Estimated by a model fitted to DFT

| Crystal | System | Functional | Diffusion barrier [eV] |
|---|---|---|---|
| polar orthorhombic HfO2 | Hf-site Y with an adjacent Hf vacancy, q = -5 | ML-estimated HSE06 | 2.91 |